Surrogate-model predictions for real and hypothetical materials:

We ran ML-r2SCAN+rVV10 on Ba2GeS4 [Ama2, orthorhombic] and found that its electron effective mass m* is 0.70 mₑ.
When KGaAl2SnP4 [P3m1, trigonal] is calculated with ML-r2SCAN+rVV10, the electron effective mass m* is 0.38 mₑ.
When Rb6Sn2S7 [P4/mnc, tetragonal] is calculated with ML-DFT (r2SCAN), the electron effective mass m* is 0.42 mₑ.
We ran ML-DFT (r2SCAN) on Cs2ThW3O12 [R-3m, rhombohedral] and found that its electron effective mass m* is 1.28 mₑ.
When Na2(BH4)Cl [Cm, monoclinic] is calculated with ML-r2SCAN+rVV10, the electron effective mass m* is 0.59 mₑ.
When Tl4PaS4 [C2/m] is calculated with ML-r2SCAN+rVV10, the electron effective mass m* is 1.09 mₑ.
When LaSeCl [Pmmn, orthorhombic] is calculated with ML-r2SCAN+rVV10, the electron effective mass m* is 1.94 mₑ.
We ran ML-r2SCAN+rVV10 on (H3O)Ag(HSeO4)2 [P21/c] and found that its electron effective mass m* is 0.58 mₑ.
When LaBiSnO6 [P-31c] is calculated with ML-DFT (r2SCAN), the electron effective mass m* is 0.57 mₑ.
When ordered Hf0.5Zr0.5F4 [C2, monoclinic] is calculated with ML-DFT (r2SCAN), the electron effective mass m* is 4.6 mₑ.
We ran ML-HSE06 with spin-orbit coupling where it matters, over all directions on KScO2 [R-3m, rhombohedral] and found that its electron effective mass m* is 0.85 mₑ.
When Ba2InCrO6 [P1, triclinic] is calculated with ML-r2SCAN+U, the electron effective mass m* is 5.1 mₑ.
When Sc2VO5 [Pna21, orthorhombic] is calculated with ML-r2SCAN+U, the electron effective mass m* is 5.9 mₑ.
We ran ML-r2SCAN+rVV10 on C4H5N3BrI [P-1, triclinic] and found that its electron effective mass m* is 4.8 mₑ.
We ran ML-r2SCAN+rVV10 on CaV2O2F8 [P-1, triclinic] and found that its electron effective mass m* is 18.9 mₑ.
We ran ML-r2SCAN+rVV10 on Bi2Cu2O5 [P42/mnm, tetragonal] and found that its electron effective mass m* is 2.21 mₑ.